Estimates, from a fitted model

# ML-estimated average atomic volume [Å³]; ML-estimated Debye temperature [kelvins]; ML-estimated highest phonon frequency [cm⁻¹]; ML-estimated thermal conductivity k [W/(m K)]; ML-estimated melting point [K]
ZrPPt: 15.88 307 375 7.0 1923
LiFeGe$_6$N$_3$O$_3$: 15.39 362 808 3.07 1128
Y$_3$Nb$_2$Se$_2$N$_5$: 15.84 404 708 3.79 2000
Ba$_3$Yb$_{3.6}$Y$_{0.4}$O$_9$: 16.04 351 618 2.28 2344
Cs3V4Fe3H2O17: 15.10 323 1448 1.96 1157
PmGe (Fm$\bar{3}$m, no. 225): 24.3 312 180 13.9 2033
AgGdTe2: 29.2 178 155 0.88 1358
Tl6HgTeI6Br6: 36.6 97.5 189 0.221 602
BaNa$_{0.8}$Li$_{0.2}$Fe$_2$I$_9$: 38.7 118 236 0.472 672
Mg$_3$P$_2$O$_6$: 11.74 589 1011 5.0 1513
GdV$_4$In: 17.80 297 311 7.9 1540
Ho4V2Si5: 18.68 405 405 3.18 2015
CrCoF$_6$: 12.12 364 619 2.85 871
Ba$_2$Mg$_{0.96}$Zn$_{0.04}$TeS$_6$: 26.0 252 418 0.88 1141
SrCu2C2O6F2: 11.80 395 1647 1.90 1155
Ho5H7OInBr2: 15.48 273 1222 2.15 1339
Ba$_2$Fe$_2$BrF$_7$: 16.70 280 484 1.12 1190
Ba$_2$SbGe$_2$ (I4/mmm, no. 139): 32.4 204 206 3.02 1329
HoSnAg$_2$: 21.0 215 151 27.3 1394
K$_4$Mn$_2$Bi$_{11}$ClO$_{20}$: 17.96 214 643 1.06 1140
Na3CaHP2O8: 11.77 486 1669 1.51 1271
ZnSn(BO$_3$)$_2$: 9.57 564 1239 7.1 1530
Au$_2$Dy$_{0.25}$Ga$_4$Na$_{0.75}$: 18.43 226 252 21.3 877
Mn$_2$VCo (Fm$\bar{3}$m, no. 225): 12.28 423 284 11.7 1620
Rb$_2$MnP$_2$Se$_6$: 29.2 154 470 0.98 878
Al$_6$Au$_5$O$_{15}$Cl$_3$: 14.17 322 819 6.4 1297
TlCd$_5$FeCl$_{14}$: 25.9 176 302 0.89 720
Na$_6$SmNO$_7$: 13.12 405 947 1.59 1108
K$_2$SnAs$_2$ (Ibam, no. 72): 33.2 183 238 1.32 909
RbInZnS3: 26.4 217 370 1.44 1204
NiCoAs4O8: 13.53 336 820 2.35 1018
Cu$_2$H$_2$Zr$_2$Br$_2$N$_3$: 15.31 271 1825 2.55 1122